Machine-learning estimates, not calculations

| compound | functional | remark | ideal work of separation [J/m^2] |
|---|---|---|---|
| BaSnO3(100) (Pm-3m) with a FeAs2(101) (Pnnm) overlayer | ML-predicted r²SCAN+rVV10 | - | 1.83 |
| Os(0001) on top of NbC(110) | ML-predicted r²SCAN+rVV10 | this method has passed no lab check, and failed one on pairs that react | 5.02 |